- Ca4PdO6 (R-3c): ML-DFT-HSE06 birefringence 0.052
- Sc(TaO3)3 (Cc): ML-DFT-r2SCAN birefringence 0.066
- Ge2Si2IBr (P3m1): ML-DFT-HSE06 birefringence 0.635
- GeSi4Cl2 (P-3m1): ML-DFT-HSE06 birefringence 0.590
- Sr3CaV8O21 (Cc): ML-DFT-HSE06 birefringence 0.118
- SiN (P3m1): ML-DFT-HSE06 birefringence 0.189
- MgTiN2 (Pna21): ML-DFT-r2SCAN birefringence 0.093
- BaGa2GeN4 (I-42m): ML-r2SCAN, of the electrons alone, at long wavelengths birefringence 0.062